{"compound": "SrSiN2", "space_group": "P21/c", "system": "substitutional C impurity at the N site", "method": "ML-r2SCAN with HSE06 band edges", "remark": "further charges may be stable", "transition level above valence band (0/-1) [eV]": 1.49}